Compound & Theory & Remark & Result \\
\hline
Ba0.5Sr0.5Zr0.25Sn0.75O3/BaZr0.5Sn0.5O3 interface, strained to Sr0.5Pb0.5HfO3 (001) & an ML model of a dielectric-dependent hybrid with spin–orbit coupling & this method failed a lab check & band offset VBM(Ba0.5Sr0.5Zr0.25Sn0.75O3) − VBM(BaZr0.5Sn0.5O3) -0.07 eV \\
BiScO3/LaAl0.5Ga0.5O3 on SrSn0.5Ti0.5O3(001) & an ML model of a dielectric-dependent hybrid with spin–orbit coupling & this method failed a lab check & band offset VBM(BiScO3) − VBM(LaAl0.5Ga0.5O3) 0.84 eV \\